Estimated by a model fitted to DFT

formula & space group & case & theory & remark & result \\
\hline
4H-SiC & P63mc & extra F atom between lattice sites and a single Cu atom replacing Si side by side & ML-HSE06 & shallow levels aren't counted & charge transition level (-2/-3) below the conduction band minimum 0.57 eV \\
C & Fd-3m & complex of Pd substituting for C and an O_i interstitial & surrogate HSE06 & shallow levels aren't counted & CBM-referenced depth of ε(-1/-2) 0.87 eV \\
silicon & - & Al substituting for Si directly beside Pd at a site normally held by Si & surrogate HSE06 & shallow levels aren't counted & +1/0 transition level relative to the CBM (downward) 0.76 eV \\
sinoite (Si2N2O) & - & Y atom occupying a Si site beside an O atom occupying a N site & ML-predicted HSE06 & shallow levels aren't counted & transition level below conduction band (+1/0) 6.1 eV \\